ML estimates for materials that may not exist.

1. Mg3Al3Te2I5Cl6 (#31): ML-r2SCAN+rVV10 shifted to the HSE06 gap birefringence at 589 nm 0.09
2. Ba2UO5 (#14): ML-r2SCAN shifted to the HSE06 gap birefringence at 589 nm 0.06
3. RbDyTe2 (#166): ML-r2SCAN shifted to the HSE06 gap + SOC birefringence at 589 nm 0.3
4. Rb2CsVS4 (#31): ML-r2SCAN+rVV10 shifted to the HSE06 gap birefringence at 589 nm 0.04
5. Na2ScRh2Se6 (C2/m): ML-r2SCAN shifted to the HSE06 gap birefringence at 589 nm 1.1
6. C6Li11N3O6 (#2): ML-r2SCAN+rVV10 shifted to the HSE06 gap birefringence at 589 nm 0.4
7. BaCa2V2O8 (#142): ML-r2SCAN shifted to the HSE06 gap birefringence at 589 nm 0.019
8. C5H4O3Ti2 (#14): ML-r2SCAN+rVV10 shifted to the HSE06 gap birefringence at 589 nm 0.4